Machine-learning estimates, not calculations

ML-r²SCAN+rVV10 gives monoclinic BaTi2O5(10-1)/orthorhombic SrZrO3(001) a work of separation of 2.21 J/m². ML-r²SCAN+rVV10 predicts that Zr(0001)/VB(111) (remark: this method has passed no lab check, and failed one on pairs that react) has a work of separation of 4.49 J/m². ML-r²SCAN+rVV10 predicts that tetragonal BiOF(001)/cubic CrN(100) has a work of separation of 1.04 J/m². ML-r²SCAN+rVV10 predicts that P63/mmc Ru(0001) on Pm-3m LaSn3(111) has a work of separation of 3.04 J/m².